Q: What does ML-DFT-r2SCAN give for amorphous HfO2 with a crystalline NbRu overlayer (remark: a learned potential made the glass; this method failed a lab check)?
A: The effective work function is 4.1 eV.

Q: What does ML-DFT-r2SCAN give for amorphous Al2O3 with a Zr3Fe overlayer, interfacial oxygen 7 nm⁻² (remark: a learned potential made the glass; this method failed a lab check)?
A: The effective work function is 3.5 eV.

Task: estimate the ML-DFT-r2SCAN result for amorphous ZrO2 with a crystalline Nb3HfC4 overlayer (remark: a learned potential made the glass; this method failed a lab check).
Answer: effective work function 4.0 eV

Q: What does ML-DFT-r2SCAN give for amorphous Al2O3 with a crystalline MoZn overlayer (remark: a learned potential made the glass; this method failed a lab check)?
A: The effective work function is 4.2 eV.